Estimates, from a fitted model

For each compound: ML-estimated band-gap energy [electron volts]; ML-estimated Debye temperature [K]
SrV2SO8 2.1 404
Bi₂O₀.₇Se₂.₃ 0.50 171
Cs₄Mn₀.₀₁Cd₀.₉₉I₆ 4.1 95.1
SrBeZnN₂ 2.4 463
K₄Eu₃Se₁₄ 1.3 174
Rb₂HgGeTe₂S₂ (C2) 1.7 143
RbSi₅BO₁₂ 7.6 581
LiIn₀.₀₈Ga₀.₉₂S₂ 3.9 349
Bi0.8Pb0.2PS3 (P21/c) 1.7 198
K₀.₈Sc₁.₂S₃ 1.9 325
Te3As1.94P0.06 0.70 177
Ga₁.₇Cu₀.₃S₂.₆₅ 2.6 319
CeMg₃P₃ 0.9 388
RbZn₁.₄Ca₀.₆BCl₂O₃ (R32) 6.4 248
Cs₀.₀₁Rb₀.₉₉Cl 8.4 167
Co0.88Cd0.12O 2.3 456